These calculated values have been blurred a little, so none is exact

* monoclinic HfO2, nearest-neighbour pair of the Nb-on-Hf substitution and interstitial H: approximate HSE06 CBM-referenced depth of ε(-1/-2) 0.4 eV
* zinc-blende GaAs, nearest-neighbor pair of In on the Ga site and Ga on the As site: approximate HSE06 neutral-state association energy -0.12 eV
* zinc-blende ZnTe, O interstitial carrying total charge 0: approximate HSE06 activation energy for migration (in all three dimensions) 1.01 eV
* 4H-SiC, nearest-neighbor pair of a missing carbon atom and a gallium atom occupying a silicon site: approximate HSE06 binding energy of the neutral pair 2.83 eV
* CuAu-I ordered InGaAs2 (P-4m2), nearest-neighbour configuration of Zn at a site normally held by Ga and a vacant As site, an ordered alloy: approximate HSE06 binding energy (positive if they attract) (Zn_Ga(-1) + v_As(+1) + 2 h⁺ → Zn_Ga–v_As(+2)) 0.42 eV
* bixbyite Y2O3, N_O-V_Y complex: approximate HSE06 (remark: N_O–v_Y(-4) may not be converged) binding energy of the complex formed via N_O(-1) + v_Y(-3) → N_O–v_Y(-4) -1.89 eV
* bixbyite In2O3, Hf_In-O_i pair: approximate HSE06 binding energy (attraction positive) for Hf_In(+1) + O_i(-2) → Hf_In–O_i(-1) 1.04 eV
* beta-Ga2O3, one Ca atom in place of a host Ga atom and a single Sn atom replacing Ga on neighbouring sites: approximate HSE06 binding energy for E_F pinned at mid-gap 0.36 eV